Values estimated by a neural network for possibly hypothetical materials (not simulated directly):

According to ML-r2SCAN+rVV10, the (010) Ho24Al7GaS48 surface (space group Cmc21) (remark: 4f levels left out) has an ionization potential of 6.0 eV.

According to ML-r2SCAN, Rb3(B12H12)Cl (space group R-3m) has a bulk modulus of 18 GPa.

At the ML-r2SCAN level, Li3PH12C18N2O9 (space group C2/c) shows an electronic permittivity by r2SCAN of 2.8.

According to ML-r2SCAN, Y3BeNiPt5 (space group P-62m) has a bulk modulus of 146 GPa.

At the ML-r2SCAN+rVV10 level, W2B (101) covered by CuAu (101) (remark: this method failed a lab check) shows a work of separation of 3.6 J/m².

According to ML-r2SCAN, S/Po site exchange in Sc2PoS2 (space group Immm) (charge: 0) has an energy to exchange two nearby atoms of 0.6 eV.

At the ML-r2SCAN+rVV10 level, amorphous S₀.₆₄Si₀.₂₁Sb₀.₁₅ (remark: a learned potential made the glass) shows a Young's modulus of 14 GPa.

According to ML-r2SCAN, Gd2IrRhO6 (space group I4/m) has a hole mass of 1.9 m_e.

According to ML-r2SCAN+rVV10, SbSeS glass (atomic ratio Sb:Se:S = 43:27:30) (remark: a learned potential made the glass) has a Young's modulus of 20 GPa.

At the ML-r2SCAN with hybrid band edges level, a-Ca0.5La0.5O1.07N0.12 on 4H-SiC (remark: a learned potential made the glass; this method failed a lab check) shows an electron barrier of -0.5 eV.

According to ML-r2SCAN, the a-HfSiO4–Ba3Nb interface, with 2 O/nm² at the interface (remark: a learned potential made the glass) has a unrelaxed work of separation of 2.5 J/m².

According to ML-RPBE, the (001) surface of FeGa2 (space group I4/mmm) has an adsorption energy of H by RPBE of -0.2 eV.